Machine-learning estimates, not calculations

| Crystal | Case | Theory | Remark | 0/-2 ionization level above the VBM [eV] |
|---|---|---|---|---|
| monoclinic HfO2 | one Cu atom in an interstitial position as a nearest neighbour of Al substituting for Hf | ML-predicted HSE06 | shallow levels aren't counted | 5.15 |